cubic TiIrCuGa (No. 216) by ML-r2SCAN → negative ratio of transverse to axial strain 0.402
orthorhombic Sc6SiB3 (No. 65) by ML-r2SCAN → negative ratio of transverse to axial strain 0.222
tetragonal Y2GdInO (No. 123) by ML-r2SCAN → negative ratio of transverse to axial strain 0.254
monoclinic PbAc2CoO6 (No. 14) by ML-r²SCAN+U → negative ratio of transverse to axial strain 0.332
TaNb6Zn3Ga14 (Pm-3) by ML-r2SCAN → negative ratio of transverse to axial strain 0.251
rhombohedral YSc(BO3)2 (No. 148) by ML-r2SCAN → negative ratio of transverse to axial strain 0.307
trigonal KNa2RhH6 (No. 164) by ML-r2SCAN → negative ratio of transverse to axial strain 0.251
orthorhombic Cs4Rb2Se3 (No. 62) by ML-r²SCAN+rVV10 → negative ratio of transverse to axial strain 0.304
rhombohedral K2Ca (No. 166) by ML-r2SCAN → negative ratio of transverse to axial strain 0.314
trigonal V4Au2ON (No. 164) by ML-r2SCAN → negative ratio of transverse to axial strain 0.299
monoclinic Li4NiSn4O12 (No. 7) by ML-r2SCAN → negative ratio of transverse to axial strain 0.253
rhombohedral Ce4MgGaFe3Ir6 (No. 160) by ML-r2SCAN → negative ratio of transverse to axial strain 0.368
AlSb4Ti4 (P1) by ML-r2SCAN → negative ratio of transverse to axial strain 0.242
SiSrAu3 (Cmcm) by ML-r2SCAN → negative ratio of transverse to axial strain 0.368
Ta4Nb7CrB8 (Pm-3m) by ML-r2SCAN → negative ratio of transverse to axial strain 0.217
orthorhombic VYB4 (No. 71) by ML-r2SCAN → negative ratio of transverse to axial strain 0.133
ZrZn8 (I4/mmm) by ML-r2SCAN → negative ratio of transverse to axial strain 0.337
K4MgCo (F-43m) by ML-r2SCAN → negative ratio of transverse to axial strain 0.317
rhombohedral Co2PtSe (No. 166) by ML-r²SCAN+rVV10 → negative ratio of transverse to axial strain 0.308
trigonal Be4CuSi2N6 (No. 164) by ML-r2SCAN → negative ratio of transverse to axial strain 0.258
La2Sc18Al3Te10 (C2) by ML-r2SCAN → negative ratio of transverse to axial strain 0.260
La2Co3TiGa4 (P1) by ML-r2SCAN → negative ratio of transverse to axial strain 0.330
trigonal Cr2Ni3Mo4Ir6 (No. 164) by ML-r2SCAN → negative ratio of transverse to axial strain 0.283
trigonal barium arsenide (Ba3As2) (No. 164) by ML-r²SCAN+rVV10 → negative ratio of transverse to axial strain 0.296
tetragonal CaMgPd5As2 (No. 123) by ML-r2SCAN → negative ratio of transverse to axial strain 0.346
tetragonal CaPdCu6 (No. 123) by ML-r2SCAN → negative ratio of transverse to axial strain 0.353
HfRhIr2 (Imm2) by ML-r2SCAN → negative ratio of transverse to axial strain 0.282
triclinic CaBe2(BO3)2 (No. 2) by ML-r2SCAN → negative ratio of transverse to axial strain 0.288
rhombohedral Sc2AsBi (No. 166) by ML-r²SCAN+rVV10 → negative ratio of transverse to axial strain 0.256
HgCuS2 (Pna21) by ML-r2SCAN → negative ratio of transverse to axial strain 0.393
triclinic CaNiP2O7 (No. 2) by ML-r²SCAN+U → negative ratio of transverse to axial strain 0.273
tetragonal Sr5Cr2O8 (No. 139) by ML-r2SCAN → negative ratio of transverse to axial strain 0.263